# Neural-network predictions (not first-principles results)

[ML-DFT (r2SCAN)] C15H14InNOS (P-1), neutral C vacancy, carbon chemical potential at its upper limit: defect formation energy = 0.10 eV
[ML-r2SCAN+rVV10] GeSb2S4 (R-3m), neutral Sb vacancy, Sb-rich: defect formation energy = 0.76 eV
[ML-DFT (r2SCAN)] SrNb2O6 (Pnma), neutral O vacancy, oxygen chemical potential at its upper limit: defect formation energy = 5.89 eV
[ML-DFT (r2SCAN)] Hf15N16 (Im-3m), neutral N vacancy, nitrogen chemical potential at its upper limit: defect formation energy = 2.60 eV
[ML-DFT (r2SCAN)] NiRh6Sn3Sb (P-6m2), neutral Sn vacancy, tin chemical potential at its upper limit: defect formation energy = 3.13 eV
[ML-DFT (r2SCAN)] Co4PdGa2Al3 (P4/mmm), neutral Ga vacancy, gallium chemical potential at its upper limit: defect formation energy = 1.51 eV
[ML-DFT (r2SCAN)] Zr4NiBi2 (Cmcm), neutral Bi vacancy, Bi-rich: defect formation energy = 3.57 eV
[ML-DFT (r2SCAN)] C6H4B2O4 (Pbca), neutral O vacancy, oxygen chemical potential at its upper limit: defect formation energy = 5.14 eV